Estimates for ideal, clean interfaces

## P4/nmm BiOBr(001)/P4/nmm WO₃(001)
ML-r2SCAN+rVV10 results
work of separation (WoS): 0.24 J m⁻²

## P21/m Nb2Se3(10-1) on Fm-3m NaCl(110)
ML-r2SCAN+rVV10 results
remark: this method failed a lab check: work of separation
work of separation (WoS): 0.31 J m⁻²

## P6/mmm YSi2(10-10) on R-3m NaScO2(10-14)
ML-r2SCAN+rVV10 results
remark: this method failed a lab check: work of separation
work of separation (WoS): 0.73 J m⁻²

## I4₁md NbAs(001)/P6₃/mmc Re(0001)
ML-r2SCAN+rVV10 results
work of separation (WoS): 4.94 J m⁻²

## P2₁3 PtAl(100)/I4̄2m Ag₂BaGeS₄(001)
ML-r2SCAN+rVV10 results
remark: this method failed a lab check: work of separation
work of separation (WoS): 1.13 J m⁻²

## P6₃/mmc NiSb(0001)/P4/nmm PaAs₂(001)
ML-r2SCAN+rVV10 results
work of separation (WoS): 2.26 J m⁻²

## P6₃/mmc MoTe₂(0001)/R3̄m B₆As(0001)
ML-r2SCAN+rVV10 results
work of separation (WoS): 0.88 J m⁻²

## I4/mcm Co₂B(211)/Fm3̄m YH₂(111)
ML-r2SCAN+rVV10 results
work of separation (WoS): 2.55 J m⁻²

## Fm-3m Fe3Si(111) on Pm-3m ScRh3(111)
ML-r2SCAN+rVV10 results
work of separation (WoS): 4.08 J m⁻²

## P6̄m2 WC(101̄1)/Cmce CoGe₂(110)
ML-r2SCAN+rVV10 results
work of separation (WoS): 3.83 J m⁻²

## Fm-3m Ag(111) on P4/mmm K2PdCl4(001)
ML-r2SCAN+rVV10 results
remark: this method failed a lab check: work of separation
work of separation (WoS): 0.29 J m⁻²

## tugarinovite-structured MoO₂(1̄01)–Sr(001) interface
ML-r2SCAN+rVV10 results
remark: this method has passed no lab check, and failed one on pairs that react
interfacial cleavage energy: 2.18 J m⁻²

## Pm3̄m MgAu(110)/Immm Nb₃B₄(001)
ML-r2SCAN+rVV10 results
work of separation (WoS): 2.87 J m⁻²

## Cmcm FeAl₆(111)/Pc Ag₂ZnSiO₄(010)
ML-r2SCAN+rVV10 results
remark: this method failed a lab check: work of separation
work of separation (WoS): 2.14 J m⁻²

## Pm3̄m Cu₃Au(100)/Cmcm CaPtO₃(110)
ML-r2SCAN+rVV10 results
remark: this method failed a lab check: work of separation
work of separation (WoS): 2.8 J m⁻²

## C2/m TiO(20-1) on P63/m Nb3S4(10-10)
ML-r2SCAN+rVV10 results
work of separation (WoS): 1.5 J m⁻²